ML estimates for materials that may not exist (not simulated directly).

ML-r2SCAN with HSE06 band edges gives V₃B₂ on a Si(001) substrate (remark: this method failed a lab check) an n-SBH of 0.5 eV.